Cu4NiO5 (C2/c) / ML-r²SCAN+U and HSE06 / total (electronic + ionic) dielectric constant 10.4
RbFe$_{3}$P$_{6}$Pb$_{2}$O$_{21}$ (C2/c) / ML-r²SCAN+U and HSE06 / total (electronic + ionic) dielectric constant 13.8